ML estimates for possibly hypothetical materials

Calculations on SrHfNiSCl7 [P-31c] with ML-DFT-HSE06 yield an estimated E$_{gap}$ of 1.95 eV.
Calculations on Sr$_{2}$PdMoO$_{6}$ [C2/m] with ML-DFT-HSE06 yield an estimated E$_{gap}$ of 2.35 eV.
Calculations on CsRb$_{2}$Ag$_{3}$Sb$_{2}$ [P$\bar{4}$m2] with ML-DFT-HSE06 yield an estimated E$_{gap}$ of 1.62 eV.
Calculations on Ag$_{3}$TeSe$_{3}$Br [R3m] with ML-DFT-HSE06 yield an estimated E$_{gap}$ of 1.70 eV.
With ML-DFT-HSE06, we obtain for Ba2AmMoO6 [C2/m] an estimated E$_{gap}$ of 0.95 eV.
Calculations on BiTiSe2 [R-3m] with ML-DFT-HSE06 yield an estimated E$_{gap}$ of 0.00 eV.
Calculations on Cs$_{6}$Ga$_{4}$Ag$_{2}$Pd$_{3}$ [P1] with ML-DFT-HSE06 yield an estimated E$_{gap}$ of 0.15 eV.
Calculations on Sr7Ir2SeO13 [Pnnm] with ML-DFT-HSE06 yield an estimated E$_{gap}$ of 1.28 eV.